Task: estimate the ML-r2SCAN+SOC result for Tl2Ag2HfO4 (C2/m).
Answer: valence spin splitting coefficient α 0.000 eV Å

Q: What does ML-r2SCAN+SOC give for La2YTlICl9 (C2/m)?
A: The valence spin splitting coefficient α is 0.000 eV Å.

Q: What does ML-r2SCAN+SOC give for Cs2Tl5GaBr8Cl6 (Pnnm)?
A: The valence spin splitting coefficient α is 0.000 eV Å.

Task: estimate the ML-r2SCAN+SOC result for KRhO2 (R-3m).
Answer: valence spin splitting coefficient α 0.000 eV Å

Task: estimate the ML-r2SCAN+SOC result for Li2SrCl4 (Cmcm).
Answer: valence spin splitting coefficient α 0.000 eV Å

Q: What does ML-r2SCAN+SOC give for Ca2SiTe4 (I4/mmm)?
A: The valence spin splitting coefficient α is 0.000 eV Å.

Task: estimate the ML-r2SCAN+SOC result for Nd3Mg4I2Br15 (P63/m).
Answer: valence spin splitting coefficient α 0.000 eV Å

Q: What does ML-r2SCAN+SOC give for Ba5TeS4 (Immm)?
A: The valence spin splitting coefficient α is 0.000 eV Å.

Task: estimate the ML-r2SCAN+SOC result for Na3GaAl2O6 (C2/m).
Answer: valence spin splitting coefficient α 0.000 eV Å

Q: What does ML-r2SCAN+SOC give for AlInTe3 (R-3m)?
A: The valence spin splitting coefficient α is 0.000 eV Å.

Task: estimate the ML-r2SCAN+SOC result for Gd3In5S12 (C2/m).
Answer: valence spin splitting coefficient α 0.000 eV Å

Q: What does ML-r2SCAN+SOC give for Ca3Cd3Te2Se2S2 (P-3m1)?
A: The valence spin splitting coefficient α is 0.000 eV Å.